| Formula | Space group | Theory | ΔHf (incl. SOC) [eV per atom] |
|---|---|---|---|
| Ca3 Cr1 O9 Sb2 | P-3m1 | ML-r2SCAN | -2.38 |